Surrogate-model predictions

Vacancy-mediated S diffusion on the Se sublattice in ZnSe (zinc selenide) (+2 charge state) was studied in ML-predicted DFT-r2SCAN, where its migration barrier equals 1.57 eV.
Within ML-estimated DFT-HSE06, a defect pair of La incorporated on the B sublattice and a N-site vacancy in hexagonal BN is found to have a binding energy (positive if they attract) (Fermi level at the valence band's top) of 2.67 eV.
Within ML-DFT-HSE06, F on O's site next to Sr on Zr's site in HfZrO4 (Pc) (an ordered alloy) (remark: shallow levels aren't counted) is found to have a transition level above valence band (-1/-3) of 5.45 eV.
A defect pair of Ta incorporated on the Hf sublattice and a Be interstitial defect in o-HfO2 (Pca2_1, No. 29) was studied in ML-estimated DFT-HSE06, where its binding energy (positive if they attract) (Ta_Hf(-4) + Be_i(0) → Ta_Hf–Be_i(-4)) equals 1.01 eV.